Machine-learning estimates, not calculations

[estimated HSE06 hybrid DFT] baddeleyite-type HfO2, sodium-vacancy pair (Na_Hf–V_O): binding energy Eb ((Na_Hf-V_O)[−3] formed from Na_Hf[−3] + V_O[0], positive means attraction) = 0.26 eV
[ML-predicted HSE06 hybrid DFT] 2H-Se2W, beryllium-hydrogen pair (Be_i–H_i): binding energy Eb (neutral pair from neutral constituents, positive means attraction) = 0.98 eV
[ML-HSE06 hybrid DFT] diamond cubic Si, magnesium-nickel pair (Mg_Si–Ni_i): binding energy Eb ((Mg_Si-Ni_i)[−1] formed from Mg_Si[−1] + Ni_i[0], positive means attraction) = 0.87 eV
[estimated HSE06 hybrid DFT] rutile GeO2, lutetium-carbon pair (Lu_Ge–C_i): binding energy Eb (Fermi level at the conduction band minimum, positive means attraction) = 0.58 eV
[ML-predicted HSE06 hybrid DFT] wurtzite BeO (space group P6_3mc), niobium-sodium pair (Nb_Be–Na_i): binding energy Eb (neutral pair from neutral constituents, positive means attraction) = 2.77 eV
[ML-predicted HSE06 hybrid DFT] B3 AlAs, zinc-hydrogen pair (Zn_Al–H_i): binding energy Eb ((Zn_Al-H_i)[0] formed from Zn_Al[−1] + H_i[+1], positive means attraction) = 0.77 eV
[surrogate HSE06 hybrid DFT] α-GaN, barium-beryllium pair (Ba_Ga–Be_Ga): binding energy Eb ((Ba_Ga-Be_Ga)[+1] formed from Ba_Ga[+1] + Be_Ga[0], positive means attraction) = 1.5 eV
[ML-estimated HSE06 hybrid DFT] cubic BAs (space group F-43m), interstitial Li next to interstitial Na: binding energy Eb ((Li_i-Na_i)[+2] formed from Li_i[+1] + Na_i[+1], positive means attraction) = -0.26 eV
[estimated HSE06 hybrid DFT] monoclinic ZrO2 (space group P21/c), Fe on Zr's site next to S on O's site: binding energy Eb ((Fe_Zr-S_O)[+5] formed from Fe_Zr[+1] + S_O[+4], positive means attraction) = 1.77 eV
[ML-estimated HSE06 hybrid DFT] cubic Y2O3 (space group Ia-3), Ca on Y's site next to Ta on Y's site: binding energy Eb ((Ca_Y-Ta_Y)[−1] formed from Ca_Y[−1] + Ta_Y[0], positive means attraction) = 0.15 eV
[estimated HSE06 hybrid DFT] 3C-SiC (space group F-43m), Ge on Si's site next to S on C's site: binding energy Eb (neutral pair from neutral constituents, positive means attraction) = -0.09 eV
[surrogate HSE06 hybrid DFT] monoclinic GaInO4Zn (space group P2/m), magnesium-phosphorus pair (Mg_Ga–P_In), an ordered alloy: binding energy Eb ((Mg_Ga-P_In)[+2] formed from Mg_Ga[0] + P_In[+2], positive means attraction) = 0.42 eV